{"compound": "K(110) on Ga2O3(01−12) (corundum structure)", "method": "ML-r²SCAN+rVV10 with HSE06 band edges", "electron barrier [eV]": 0.38}